The numbers that follow are not calculations or measurements: all are machine-learned estimates of what the specified method would give. Some random noise has been added.

Question: For an interstitial Co atom at the SiGe(110) face beneath a layer of CuAl (remark: an idealized interface), what is the segregation energy (negative when the best interface site is more stable than a site inside the semiconductor) in surrogate r2SCAN? Answer: -2.2 eV.
Using surrogate HSE06, we find that the binding energy (cost of moving the two defects far apart, all species neutral) for crystalline InGaZnO4, with Ga and Zn ordered in rows with P at a site normally held by O sitting right next to the Sc_Zn substitutional defect is 1.16 eV.
Evaluating the dopant segregation energy for the CaSi/Si(110) interface with an interstitial O atom (remark: an idealized interface) with surrogate r2SCAN gives -2.13 eV.
When the Pt(001)-on-rutile-type RuO2(100) interface carrying 8.4e14 atoms/cm² of H (remark: this method has passed no lab check, and failed one on pairs that react) is treated with surrogate r2SCAN+rVV10, the work of separation (relaxed, with the impurity staying on whichever surface gives the lower energy) is about 1.3 J/m2.
If you need the interfacial work of separation for the W(110)/Mo-ended Mo2B(001) (CuAl2 structure) interface with 4.9e14 Cr atoms per square centimetre (remark: this method has passed no lab check, and failed one on pairs that react), surrogate r2SCAN+rVV10 gives about 5.16 J/m2.
The surrogate r2SCAN relaxed film-substrate work of separation for the RuAl(110)/ScB2(10-11) (aluminium diboride structure) stack with 10.7 H atoms per square nanometre between the layers (remark: not checked against measurements) is about 1.4 J/m2.
For the dopant segregation energy for one B atom in place of a host Ge atom at the interface of Ge(111) with an overlayer of Gd3Si5 (remark: an idealized interface), the surrogate r2SCAN value is -0.65 eV.
For the defect-defect binding energy for the nearest-neighbour pair of Ca occupying one Ge site and a single vanadium atom replacing Si in SiGe (F-43m) (remark: all defects neutral), the surrogate HSE06 value is 2.9 eV.
When Ga(010) on Y2O3(110) (bixbyite structure) with S impurities at 5.1e14 cm⁻² where the two meet (remark: this method failed a lab check: a work of adhesion's change between two substrates) is treated with surrogate r2SCAN+rVV10, the film-substrate work of separation (including relaxation, with the impurity remaining on the surface where it is more stable) is 1.49 J/m².
The surrogate HSE06 functional places the pair binding energy (energy of the isolated neutral defects minus that of the neutral pair) for In0.5Ga0.5As, with In and Ga in alternate (001) planes (the real alloy is mostly random) containing interstitial Ag and the Ge-on-In substitution as nearest neighbours at 0.0 eV.
The pairing energy (isolated neutral defects minus neutral pair, positive if bound) that surrogate HSE06 assigns to a complex of one W atom in place of a host Si atom and Cl occupying one C site at nearest-neighbour separation in SiC (P63mc) is 2.66 eV.
We report the surrogate r2SCAN+rVV10 work of separation (relaxed separated slabs minus the joined interface, per unit area, with the impurity on its preferred side) for NiAl(110) on WSi-ended W5Si3-type W5Si3(110) with 5.2 atoms of O per square nanometre trapped beneath the film (remark: this method has passed no lab check, and failed one on pairs that react) as about 2.1 J/m2.
Here the defect-defect binding energy for 4H-SiC containing S on the C sublattice and a single Cl atom replacing C as nearest neighbours (remark: all defects neutral) is given by surrogate HSE06 as 0.2 eV.
The surrogate r2SCAN functional places the work of adhesion (energy per area to part the interface into relaxed surfaces, leaving the impurity where the energy is lower) for rutile-type GeO2(101) covered first with 2.2e14 P atoms per square centimetre and then with Pt(111) (remark: not checked against measurements) at 0.2 J/m2.
